Machine-learning estimates for materials that may not exist (not first-principles results)

When 1L-BiOBr on an Al(111) electrode is calculated with ML-r2SCAN+rVV10 with HSE06 band edges (remark: this method failed a lab check), the n-type barrier height is -0.36 eV.
We ran ML-r2SCAN+rVV10 with HSE06 band edges on 1L-ZrS3 on a MoSi2(110) electrode (remark: this method failed a lab check) and found that its n-type barrier height is 0.10 eV.
When 1L-PdSe2 on an Al(111) electrode is calculated with ML-r2SCAN+rVV10 with HSE06 band edges (remark: this method failed a lab check), the n-type barrier height is 0.93 eV.
We ran ML-r2SCAN+rVV10 with HSE06 band edges on 1L-SnS2 on a MoSi2(110) electrode (remark: this method failed a lab check) and found that its n-type barrier height is 0.32 eV.